Formula	Space group	Case	Theory	Defect formation energy [eV]
ZnGe2O5	P-1	neutral O vacancy, O-rich	ML-DFT (r2SCAN)	3.96
Ta2NbMoB4	Amm2	neutral Ta vacancy, Ta-rich	ML-DFT (r2SCAN)	3.31